crystal	space group	functional	shear sound velocity [km/s]
Co2Al	I4/mmm	ML-DFT (r2SCAN)	3.80
cubic GeHf3O8	P-43m	ML-r2SCAN+rVV10	3.22
monoclinic N6TiZn3Zr2	C2/m	ML-DFT (r2SCAN)	3.63
cubic CuTe4Zn3	P-43m	ML-r2SCAN+rVV10	1.67
monoclinic ordered CsSe0.5S0.5	P2_1/c	ML-DFT (r2SCAN)	1.27
orthorhombic AlMn2NiP2	Pmc2_1	ML-DFT (r2SCAN)	3.60
trigonal BaO8TiV2	P-3m1	ML-DFT (r2SCAN)	3.08
tetragonal Mo2NbV	P4/mmm	ML-DFT (r2SCAN)	2.77
rhombohedral MnNiO6Ti2	R3	ML-r2SCAN+U	4.09
hexagonal As2CoTi6	P-62m	ML-DFT (r2SCAN)	3.85
MgPtZn2	I4/mmm	ML-DFT (r2SCAN)	2.30
tetragonal Ag3Te2	P4mm	ML-r2SCAN+rVV10	1.194
cubic Ca2MgO6Ta	Fm-3m	ML-DFT (r2SCAN)	3.60
monoclinic C6CoCs2N6Na	P2_1/c	ML-DFT (r2SCAN)	1.70
Ba2PtCuAl4	Amm2	ML-DFT (r2SCAN)	2.41
orthorhombic La5Pb3Pt2Sn2	F222	ML-DFT (r2SCAN)	1.74
MgSeF4	P-1	ML-DFT (r2SCAN)	2.63
Sr4Ce5MgAgSn3	P63/mcm	ML-DFT (r2SCAN)	1.96
monoclinic Au4Pd3Zn2	C2/m	ML-DFT (r2SCAN)	1.60
tetragonal S32Sn15Zr	I4_1	ML-DFT (r2SCAN)	2.47
DySn2Si2	P-4m2	ML-DFT (r2SCAN)	1.87
tetragonal Os2Si2Ti	I4/mmm	ML-DFT (r2SCAN)	2.83
Ba5Sr2Ca2Zn3Au7	P-4m2	ML-DFT (r2SCAN)	1.27
Na2PdP2O7	C2/c	ML-DFT (r2SCAN)	2.69
tetragonal CoIr2Mn	P4/mmm	ML-DFT (r2SCAN)	2.87
triclinic C4H6N2S6	P-1	ML-r2SCAN+rVV10	1.86
orthorhombic In2LaMg4	Pnnm	ML-DFT (r2SCAN)	2.41
orthorhombic CoInO2	Pmma	ML-DFT (r2SCAN)	2.70
rhombohedral B36Sc8TaTi9	R-3m	ML-DFT (r2SCAN)	6.56
cubic CrGaSr	P2_13	ML-DFT (r2SCAN)	2.20
triclinic INbS	P-1	ML-r2SCAN+rVV10	1.96
YPd2Al	P1	ML-DFT (r2SCAN)	2.23